# Learned estimates of DFT results for known or invented materials (not simulated directly)

Calculations on Cu₂Zn (space group Cmcm, no. 63) with ML-DFT (r2SCAN) yield a Debye temperature of 342 K.

With ML-DFT (r2SCAN), we obtain for Y₂SiSe (space group R-3m, no. 166) a Debye temperature of 355 K.

Calculations on Y12P5N (space group C2/m) with ML-DFT (r2SCAN) yield a Debye temperature of 326 K.

Calculations on Y₂CoGaAl₄ (space group Amm2, no. 38) with ML-DFT (r2SCAN) yield a Debye temperature of 449 K.

Calculations on BaMn₆Co₄As₆Pt₂ (space group Pmm2, no. 25) with ML-DFT (r2SCAN) yield a Debye temperature of 324 K.

Calculations on Hf₂In₁₁Pd₇ (space group P6₃cm, no. 185) with ML-DFT (r2SCAN) yield a Debye temperature of 239 K.

With ML-DFT (r2SCAN), we obtain for Sc3PdP4 (space group Immm) a Debye temperature of 476 K.

With ML-DFT (r2SCAN), we obtain for HfScCr₃Si₄C (space group P1, no. 1) a Debye temperature of 573 K.